Values estimated by a neural network for known or invented materials (not calculations)

[ML-r2SCAN meta-GGA] Ho₆NiBi₂ (space group P-62m): cohesive energy = 4.51 eV atom⁻¹
[ML-r2SCAN meta-GGA] VRuN (space group P4/nmm): cohesive energy = 5.87 eV atom⁻¹
[ML-r2SCAN meta-GGA] Ru₂Ga₃ (space group I4/mmm): cohesive energy = 4.58 eV atom⁻¹
[ML-r2SCAN meta-GGA] Li₃InS₂ (space group P-3m1): cohesive energy = 3.32 eV atom⁻¹